{"formula": "orthorhombic In5Mg6Sr3", "sg": "#71", "xc": "ML-r2SCAN", "elastic shear modulus [GPa]": 24}
{"formula": "orthorhombic MnP3", "sg": "#62", "xc": "ML-r2SCAN", "elastic shear modulus [GPa]": 101}
{"formula": "tetragonal In2ZnAg2S5", "sg": "#122", "xc": "ML-r2SCAN", "elastic shear modulus [GPa]": 18}
{"formula": "cubic PdBaTe", "sg": "#216", "xc": "ML-r2SCAN+rVV10", "elastic shear modulus [GPa]": 20}